# A fitted model's guesses for possibly hypothetical materials (not simulated directly)

At the ML-DFT (r2SCAN) level, the (102) surface plane of K₃SrYIr₇O₂₂ (space group Pm, no. 6) shows a surface energy of 1.0 J/m².
At the ML-DFT (r2SCAN) level, the (100) surface plane of Zr₆Co₂₃ (space group Fm3̄m, no. 225) shows a surface energy of 2.5 J/m².